Neural-network predictions for known or invented materials

compound  space group  method  B_0 [GPa]
cubic lanthanum dihydride  Fm-3m, cubic  ML-r2SCAN  64
tetragonal sodium tin tungsten sulfide Na10SnW3S16  I-4, tetragonal  ML-r²SCAN+rVV10  23
orthorhombic magnesium cadmium oxide Mg2CdO3  Cmc2_1, orthorhombic  ML-r2SCAN  120
tetragonal PrCoSbH  P4/nmm, tetragonal  ML-PBEsol  92
SrFeCr2O8  C2/m  ML-r²SCAN+U  53
tetragonal MnRh3 intermetallic  P4/mmm, tetragonal  ML-r2SCAN  220
Ti2CBi2  P-3m1  ML-r²SCAN+rVV10  60
Nb5B6  Pmma  ML-r2SCAN  278
cubic platinum arsenide Pt3As  Pm-3m, cubic  ML-r2SCAN  206
cubic MgZn4Ga intermetallic  F-43m, cubic  ML-r2SCAN  70
cubic NbMo2Cr intermetallic  F-43m, cubic  ML-r2SCAN  213
tetragonal ruthenium technetium oxide RuTc2O6  P4_2/mnm, tetragonal  ML-r2SCAN  268
Ge4ZnO5  Imm2  ML-r2SCAN  33
tetragonal Ta5Si2IrW10  P4/nmm, tetragonal  ML-r2SCAN  284
orthorhombic calcium nickel sulfide Ca25NiS24  Immm, orthorhombic  ML-r2SCAN  60
trigonal aluminum tantalum nitride Al15TaN16  P3m1, trigonal  ML-r2SCAN  214
monoclinic Ge6H9KO8  P2_1, monoclinic  ML-r²SCAN+rVV10  16
monoclinic Th2Tc3Co intermetallic  C2/m, monoclinic  ML-r2SCAN  149
rhombohedral MgGe8C8  R-3m, rhombohedral  ML-r2SCAN  176
tetragonal Hf5Sc14Zn intermetallic  I4/mmm, tetragonal  ML-r2SCAN  65
CuNi2RuO4  P-3m1  ML-r²SCAN+D4  189
orthorhombic LiBa2Zn16 intermetallic  Immm, orthorhombic  ML-r²SCAN+rVV10  61
orthorhombic Ba4Hf6Fe15CoPt4  Cmmm, orthorhombic  ML-r2SCAN  74
monoclinic C13H17Cl2NO  P2_1, monoclinic  ML-r²SCAN+rVV10  12
tetragonal Li2HgTl intermetallic  P4/mmm, tetragonal  ML-r²SCAN+rVV10  38
cubic Ti4ZnIn intermetallic  F-43m, cubic  ML-r2SCAN  106
BaYPu3CoCu7O17  P4/nmm  ML-r²SCAN+U  155
cubic CsRbNa4 intermetallic  Pm-3m, cubic  ML-r2SCAN  8
orthorhombic Y8Co2SiC4Se2  Cmcm, orthorhombic  ML-r2SCAN  96
trigonal ordered Hf0.25Ti0.75Ga  P3m1, trigonal  ML-r2SCAN  123
tetragonal Ga4Fe3Ni3PtAu  P4/mmm, tetragonal  ML-r2SCAN  166
orthorhombic NaRhSiO4  Amm2, orthorhombic  ML-r2SCAN  133